CaGa2Bi in P4/mbm, tetragonal was studied in ML-DFT (r2SCAN), where its formation energy from the elements equals -0.3 eV/atom.

Within ML-r2SCAN+rVV10, CuPd(110) bonded to Mo-terminated Mo3Si(110) (remark: this method failed a lab check) is found to have an interfacial cleavage energy of 4.2 J/m².